Formula & Space group & Case & Functional & Result \\
\hline
SmYGa$_{2}$O$_{6}$ & Pmc2$_{1}$ & at 300 K & ML-DFT-r2SCAN & phonon thermal conductivity of the isotopically pure crystal 6 W m-1 K-1 \\
K$_{2}$PtTe$_{2}$ & Cmc2$_{1}$ & - & ML-r²SCAN+rVV10 & isotope-pure κ$_{ph}$ at T = 300 K, averaged over directions (BTE, r2SCAN) 1.4 W m-1 K-1 \\